According to ML-r2SCAN meta-GGA, Pt10NiCu6AlSc6 in P2/m, #10 has a heat of formation of -0.89 eV atom⁻¹.
At the ML-r2SCAN meta-GGA level, Ag3Li4NaTe3S in C2, #5 shows a heat of formation of -0.81 eV atom⁻¹.